Q: What does ML-RPBE give for the (001) surface of La5As4S (space group I4/mmm)?
A: The adsorption energy of O by RPBE is -0.22 eV.

Q: What does ML-RPBE give for the triclinic Pt-Co-Al compound PtCoAl₆(101̄) surface (space group P1̄, triclinic)?
A: The adsorption energy of H by RPBE is -0.29 eV.

Q: What does ML-r2SCAN give for the tetragonal lithium neodymium tungsten oxide LiNdW₂O₈(112) surface (space group I4̄, tetragonal)?
A: The adsorption energy of CH3 by r2SCAN is 1.23 eV.

Q: What does ML-RPBE give for the monoclinic chromium molybdenum nitride Cr₁₀Mo₃N₇(100) surface (space group P2₁/m, monoclinic)?
A: The adsorption energy of H by RPBE is -0.55 eV.

Q: What does ML-RPBE give for the orthorhombic cobalt iron antimonide Co₂FeSb₃(101) surface (space group Imm2, orthorhombic)?
A: The adsorption energy of O by RPBE is 0.73 eV.

Q: What does an ML model of the study of adsorption in HSE06+D4 (starting from r2SCAN's structures) give for the orthorhombic silver nickel telluride Ag₅Ni₃Te(010) surface (space group Cmcm, orthorhombic)?
A: The adsorption energy of N by HSE06+D4 is 2.17 eV.

Task: estimate the ML model of the study of adsorption in HSE06 (starting from r2SCAN's structures) result for the hexagonal Sr-Ir compound SrIr(101̄0) surface (space group P6₃/mmc, hexagonal).
Answer: adsorption energy of OH by HSE06 -1.62 eV

Task: estimate the ML-r2SCAN result for the hexagonal Mo-Mn compound MoMn(0001) surface (space group P6̄m2, hexagonal).
Answer: adsorption energy of F by r2SCAN -1.69 eV

Task: estimate the ML model of the study of adsorption in HSE06+D4 (starting from r2SCAN's structures) result for the trigonal Ti-Co-Al compound TiCo₃Al₂(112̄0) surface (space group P3̄m1, trigonal).
Answer: adsorption energy of S by HSE06+D4 -2.98 eV

Q: What does ML-RPBE give for the (110) surface of TaRu3Rh12 (space group P4/mmm)?
A: The adsorption energy of O by RPBE is -0.28 eV.

Task: estimate the ML-r2SCAN result for the (100) surface of V5WAl2 (space group P-4m2).
Answer: adsorption energy of H by r2SCAN -1.12 eV

Task: estimate the ML model of the study of adsorption in HSE06+D4 (starting from r2SCAN's structures) result for the monoclinic indium antimonide InSb₂(100) surface (space group P2₁/c, monoclinic).
Answer: adsorption energy of CO by HSE06+D4 -0.14 eV

Q: What does ML-RPBE give for the monoclinic palladium aluminum antimonide Pd₂AlSb(001) surface (space group P2₁/m, monoclinic)?
A: The adsorption energy of CH3 by RPBE is 0.96 eV.

Task: estimate the ML-r2SCAN result for the monoclinic Mg-Pd-In compound Mg₆Pd₁₆In₇(001) surface (space group P2₁/c, monoclinic).
Answer: adsorption energy of N by r2SCAN 1.39 eV

Q: What does an ML model of the study of adsorption in HSE06 (starting from r2SCAN+rVV10's structures) give for the (010) surface of Sr2Pd3 (space group Cmce)?
A: The adsorption energy of O by HSE06 is -0.36 eV.

Task: estimate the ML-RPBE result for the cubic Lu-Ni compound LuNi₆(111) surface (space group Pm3̄m, cubic).
Answer: adsorption energy of H by RPBE -0.63 eV

Task: estimate the ML model of the study of adsorption in HSE06 (starting from r2SCAN's structures) result for the monoclinic TlSr₂SbO₆(100) surface (space group C2/m, monoclinic).
Answer: adsorption energy of H by HSE06 -1.63 eV

Q: What does an ML model of the study of adsorption in HSE06+D4 (starting from r2SCAN's structures) give for the triclinic iridium antimonide IrSb₂(100) surface (space group P1̄, triclinic)?
A: The adsorption energy of OH by HSE06+D4 is 0.15 eV.

Q: What does ML-RPBE give for the orthorhombic Fe-Pt-Al compound Fe₂Pt₃Al₂(130) surface (space group Ibam, orthorhombic)?
A: The adsorption energy of C by RPBE is 2.57 eV.

Q: What does ML-RPBE give for the tetragonal Pd-Pt-Cu-Zn compound Pd₂Pt₂Cu₅Zn₁₁(101) surface (space group P4/mmm, tetragonal)?
A: The adsorption energy of H by RPBE is -0.13 eV.

Q: What does ML-RPBE give for the tetragonal Mo-Zn-Al compound MoZnAl(001) surface (space group I4₁md, tetragonal)?
A: The adsorption energy of H by RPBE is -0.30 eV.

Task: estimate the ML-r2SCAN result for the (0001) surface of YV3 (space group R-3m).
Answer: adsorption energy of NH3 by r2SCAN -0.90 eV

Q: What does ML-RPBE give for the monoclinic PSbS₃(001) surface (space group P2₁/m, monoclinic)?
A: The adsorption energy of N by RPBE is 1.77 eV.

Task: estimate the ML model of the study of adsorption in HSE06+D4 (starting from r2SCAN's structures) result for the (100) surface of PdGa2 (space group Cmmm).
Answer: adsorption energy of N by HSE06+D4 0.86 eV